ML Bi$_2$Te$_3$ contacted by Sc(10$\bar{1}$0) by ML-r2SCAN+rVV10 with HSE06 band edges (remark: this method failed a lab check) → electron barrier height -0.5 eV
ML SnSe$_2$ contacted by NiTe$_2$ by ML-r2SCAN+rVV10 with HSE06 band edges (remark: this method failed a lab check) → electron barrier height 0.2 eV
ML BiOBr contacted by PdTe$_2$ by ML-r2SCAN+rVV10 with HSE06 band edges (remark: this method failed a lab check) → electron barrier height -0.1 eV
ML MoS$_2$ contacted by In(001) by ML-r2SCAN+rVV10 with HSE06 band edges (remark: this method failed a lab check) → electron barrier height 0.3 eV
ML BiOCl contacted by ZrSiSe by ML-r2SCAN+rVV10 with HSE06 band edges (remark: this method failed a lab check) → electron barrier height 0.2 eV
ML ZrSe$_2$ contacted by Zr(10$\bar{1}$0) by ML-r2SCAN+rVV10 with HSE06 band edges (remark: this method failed a lab check) → electron barrier height 0.4 eV
monolayer BiOBr on Y(10-10) by ML-r2SCAN+rVV10 with HSE06 band edges (remark: this method failed a lab check) → electron barrier height -0.6 eV
monolayer WSSe (S side down) on IrTe2 by ML-r2SCAN+rVV10 with HSE06 band edges (remark: this method failed a lab check) → electron barrier height 0.8 eV